# Learned estimates of DFT results for possibly hypothetical materials (not simulated directly)

When P-3m1 HfS2(0001) on top of C2/m As2Te3(001) is calculated with ML-r2SCAN+rVV10, the shortest distance across is 3.23 Å.
When BaRhSi (barium rhodium silicide) (P4/nmm) is calculated with ML-r2SCAN+rVV10, the states at the Fermi level is 0.442 per eV per atom.
We ran ML-r2SCAN+U+rVV10 on Ti3SnNb2O13 (titanium tin niobium oxide) (P2/m) and found that its elastic constant (C66) is 102.4 GPa.
When a tellurium-on-barium antisite defect in Ba4GeTe2 (I-42d) (in the growth that favours it most) is calculated with ML-r2SCAN+rVV10 with HSE06 band edges (remark: further charges may be stable), the formation energy with Fermi level at valence band top (charge 0) is 1.81 eV.